{"formula": "LiAg2SbTe4", "sg": "P1, No. 1", "xc": "ML-r2SCAN+rVV10", "Debye temp. [K]": 142}
{"formula": "In2Ir9Al", "sg": "P4/mmm, No. 123", "xc": "ML-r²SCAN", "Debye temp. [K]": 328}